Surrogate-model predictions

Q: What does ML-estimated HSE06 give for a Cu_C substitution paired with Ga in place of one C atom in 4H-SiC (remark: shallow levels aren't counted)?
A: The charge transition level (+1/0) below the conduction band minimum is 2.52 eV.

Task: estimate the ML-r2SCAN result for the +2 state of the interstitial O atom in GaN (space group P63mc) (wurtzite).
Answer: kinetic barrier to long-range diffusion 1.98 eV

Q: What does ML-HSE06 give for a complex of substitutional gallium on the titanium sublattice and an extra, interstitial nickel atom in rutile (TiO2)?
A: The stabilization energy of the pair in Ga_Ti(-1) + Ni_i(+1) → Ga_Ti–Ni_i(0) is 0.3 eV.

Task: estimate the ML-estimated HSE06 result for the Sb_Ga-Li_i pair in monoclinic Ga2O3.
Answer: neutral-state association energy 0.17 eV

Task: estimate the ML-predicted HSE06 result for Ca on Si's site next to Sn on Si's site in α-quartz SiO2.
Answer: binding energy (positive if they attract) (between neutral defects) 0.88 eV

Task: estimate the ML-estimated HSE06 result for interstitial F next to interstitial K in monoclinic HfO2.
Answer: binding energy (positive if they attract) (F_i(0) + K_i(+1) → F_i–K_i(+1)) 0.43 eV

Q: What does estimated HSE06 give for the S_O-Sn_Al pair in alpha-Al2O3 (space group R-3c) (remark: shallow levels aren't counted)?
A: The energy of the +5/+3 transition below the conduction band bottom is 8.02 eV.

Q: What does estimated HSE06 give for Te on Si's site next to interstitial Cr in diamond cubic Si (space group Fd-3m) (remark: shallow levels aren't counted)?
A: The transition level above valence band (+2/+1) is 0.47 eV.

Q: What does ML-estimated HSE06 give for the Sb_Ge substitutional defect adjacent to the Cu interstitial in Ge-I?
A: The neutral binding energy is -0.11 eV.

Q: What does ML-HSE06 give for substitutional Ta on the W sublattice next to Ta at a W site in 2H-WSe2?
A: The E_B (neutral) is -0.15 eV.

Q: What does estimated HSE06 give for carbon replacing a tin atom next to gallium replacing a tin atom in rutile SnO2 (remark: shallow levels aren't counted)?
A: The +2/+1 level, VBM-referenced is 0.19 eV.

Q: What does ML-predicted HSE06 give for a nearest-neighbor pair of lithium on the zirconium site and an In_Zr substitution in monoclinic ZrO2 (remark: shallow levels aren't counted)?
A: The ε(0/-1) above the valence band maximum is 1.04 eV.

Q: What does estimated r2SCAN give for Ag on the N site paired with a N vacancy in ZrN (rock-salt)?
A: The migration barrier is 3.75 eV.

Q: What does ML-estimated HSE06 give for the interstitial Zr atom, q = +4 in GaAs (space group F-43m) (zinc-blende)?
A: The energy barrier for diffusion (excluding formation) is 2.22 eV.

Task: estimate the ML-estimated HSE06 result for As occupying one N site next to As substituting for N in wurtzite AlN (remark: shallow levels aren't counted).
Answer: ε(+2/+1) − E_V 1.8 eV

Task: estimate the estimated HSE06 result for As replacing an O atom paired with Ga on the Mg site in MgO (space group Fm-3m).
Answer: binding energy for As_O(+2) + Ga_Mg(+1) → As_O–Ga_Mg(+3) -0.36 eV

Task: estimate the surrogate HSE06 result for Ge on Si's site next to Mn on Si's site in β-Si3N4 (remark: shallow levels aren't counted).
Answer: -2/-4 level below the conduction band minimum 0.37 eV

Task: estimate the ML-HSE06 result for Mn on the Ge sublattice in the first coordination shell of an extra Be atom between lattice sites in argutite (GeO2).
Answer: binding energy (positive if they attract) (between neutral defects) 2.6 eV

Task: estimate the estimated r2SCAN result for diffusing Re interstitials [+3] in HfSiO4 (zircon-type).
Answer: kinetic barrier to long-range diffusion 1.31 eV

Q: What does ML-predicted HSE06 give for Mg on Si's site next to P on Si's site in zinc-blende SiGe (space group F-43m) (an ordered alloy)?
A: The stabilization energy of the pair in Mg_Si(-2) + P_Si(+1) → Mg_Si–P_Si(-1) is 0.67 eV.

Task: estimate the ML-HSE06 result for Na occupying one In site directly beside C occupying one P site in ZB InP.
Answer: binding energy (positive if they attract) (between neutral defects) 0.78 eV

Task: estimate the ML-HSE06 result for the 1NN complex of the N-on-S substitution with the Ni_i defect in bulk 2H-WS2.
Answer: pair binding energy at total charge -1 0.4 eV

Task: estimate the ML-predicted HSE06 result for Fe at a B site next to Se in place of one N atom in h-BN (remark: shallow levels aren't counted).
Answer: location of ε(+1/0) above the valence band edge 1.79 eV

Task: estimate the ML-r2SCAN result for Mn_i, q = +3 in wurtzite ZnO.
Answer: kinetic barrier to long-range diffusion 0.89 eV